Estimates, from a fitted model

Each compound, then its ML-estimated bandgap [eV]
Al10Zn3C6N4: 2.2
CsSn0.75Ge0.25Br3: 1.9
Zn0.23Cd0.77S: 2.6
Mn0.99Nd0.01O: 3.8
Mo0.1W0.9O3: 2.7
Zn0.94Mn0.06Ga2Se4: 2.4
Sc0.995Eu0.005AsO4: 5.6
Cu2Ga0.04Ge0.96Se3: 1.1
KMgYP2O8: 7.3
WFeO3: 1.1
Sr0.92Ba0.08Li2GeS4: 3.7
BaZrS0.49Te2.51: 0.66
Na10In7C2S3O12: 2.7
Ba3Bi2S7: 1.5
Ba2V2W2O11: 1.8
Rb2AgBr3: 3.9
Ta0.12Cu3Nb1.88O8: 2.5
Lu5AlS9: 3.0
Zn0.85Ga0.15P0.1S0.9: 2.9
Eu0.5Bi0.5BrO: 2.4
Sr0.9Ba0.1Ga2H2: 1.2
Cu2.07Zn1.06Ge0.86Si0.094P0.006Se4: 1.4
Sn0.26Te0.28Pb0.74Se0.72: 0.08
LiCs2SnSe4: 2.0